Pnma GdGaO3(001) on a P-3m1 BaMg2P2(0001) substrate, coincidence cell 2 / ML-r²SCAN+rVV10 with HSE06 band edges (remark: 4f levels left out) / valence offset (film less substrate): -2.80 eV
F-43m AgI(100) on Fm-3m TmN(100) / ML-r²SCAN+rVV10 with HSE06 band edges (remark: 4f levels left out) / valence offset (film less substrate): -0.93 eV
F-43m DyNiSb(110) on a Fm-3m CaF2(110) substrate / ML-r²SCAN+rVV10 with HSE06 band edges (remark: 4f levels left out) / valence offset (film less substrate): 6.82 eV
I-42d MgGeP2(001) on a P-3m1 La2O2Se(01-11) substrate / ML-r²SCAN+rVV10 with HSE06 band edges / valence offset (film less substrate): 0.90 eV